Surrogate-model predictions for known or invented materials (not simulated directly):

With ML-r²SCAN+rVV10, we obtain for Sc3AsSe3 (space group P63/m) (at 300 K) a median heat-carrier lifetime of 13.4 ps.

Calculations on AgPdCl4 (space group C2/m) (at 300 K) with ML-r2SCAN yield a median heat-carrier lifetime of 4.6 ps.

With ML-r²SCAN+U, we obtain for AlBr2Mn2O8Rh (space group C2) (at T = 300 K) a median heat-carrier lifetime of 17.2 ps.

With ML-r2SCAN, we obtain for Ca2Cl2O3Si (space group I4/m) (at T = 300 K) a median heat-carrier lifetime of 2.20 ps.

Calculations on AlMnS7Sm3 (space group P63) (at T = 300 K) with ML-r2SCAN yield a median heat-carrier lifetime of 15.4 ps.

With ML-r2SCAN, we obtain for C2F2O3 (space group P-1) (at T = 300 K) a median heat-carrier lifetime of 2.50 ps.

With ML-r2SCAN, we obtain for Ca5Se6Sn (space group C2/m) (at T = 300 K) a median heat-carrier lifetime of 12.3 ps.

Calculations on BBi3Ge5O18Te (space group P1) (at T = 300 K) with ML-r²SCAN+U yield a median heat-carrier lifetime of 5.5 ps.

Calculations on AuLa3O6 (space group P-1) (at T = 300 K) with ML-r2SCAN yield a median heat-carrier lifetime of 14.9 ps.

With ML-r²SCAN+U, we obtain for Al4NiSn2Te2O18 (space group Cmmm) (at 300 K) a median heat-carrier lifetime of 17.5 ps.

With ML-r²SCAN+rVV10, we obtain for CaS3Si (space group P-31m) (at T = 300 K) a median heat-carrier lifetime of 9.2 ps.

Calculations on AlAs3Si (space group Pnma) (at T = 300 K) with ML-r2SCAN yield a median heat-carrier lifetime of 24.9 ps.